All results below come from a machine-learned surrogate that estimates what the named method would give; none is a calculation or measurement. Some random noise has been added.

[ML-predicted r2SCAN] The interface segregation energy (referenced to the dopant inside the semiconductor, negative if the best interface site attracts it) for the Na_i defect at an interface site in the V3Si/SiGe (100) stack (remark: an idealized interface) is -0.67 eV.
In the case of tellurium at a site normally held by Si sitting between the ZrGa film and the Si (110) surface (remark: an idealized interface), the segregation energy from ML-predicted r2SCAN is -1.50 eV.
Density functional theory with ML-predicted r2SCAN puts the segregation energy per atom (most stable interface position minus a position inside the semiconductor) for an interface between In0.9P0.1O1.6 and Si (100) containing a substitutional germanium atom (remark: an idealized interface; a learned potential made the glass) at 0.0 eV.
Evaluating the interfacial segregation energy (energy at the preferred interface site, taking the semiconductor interior as zero) for molybdenum at an interstitial site placed at the Mo3Ga-on-Si (110) interface (remark: an idealized interface) with ML-predicted r2SCAN gives -2.6 eV.
The ML-predicted r2SCAN functional places the minimum segregation energy (interface minus semiconductor interior, at the most favourable site) for RuZn3 (relaxed from COD 7007706) on Si (100) with bismuth on the Si sublattice at the interface (remark: an idealized interface) at -0.36 eV.
Entry for one titanium atom in an interstitial position at an interface site in the NiAl/Si (110) stack (remark: an idealized interface): ML-predicted r2SCAN best-site segregation energy = -1.38 eV.
Note on germanium on the Si sublattice where NbGe2 meets Si (111) (remark: an idealized interface): best-site segregation energy (interface minus semiconductor interior) with ML-predicted r2SCAN is -0.1 eV.
For the bulk-to-interface transfer energy (dopant energy at the best interface site minus that in the semiconductor) for a single nitrogen atom replacing Ge at the boundary between Ge (111) and a film of Ca5Si3 (relaxed from COD 1525743) (remark: an idealized interface), the ML-predicted r2SCAN value is -1.4 eV.
For the vanadium interstitial at the Ge (110) face beneath a layer of Ni3Ge (Cu3Au type) (remark: an idealized interface), the ML-predicted r2SCAN interface segregation energy (referenced to the dopant inside the semiconductor, negative if the best interface site attracts it) is -2.8 eV.
When one sulfur atom in an interstitial position at the interface of Si (110) with an overlayer of Pb (remark: an idealized interface) is treated with ML-predicted r2SCAN, the solute segregation energy (energy with the dopant at its preferred interface site less that with it in the semiconductor) is -3.1 eV.
Going by ML-predicted r2SCAN, the segregation energy per atom (most stable interface position minus a position inside the semiconductor) for the oxygen interstitial at the buried interface of Rh-covered Si (111) (remark: an idealized interface) should be -0.1 eV.
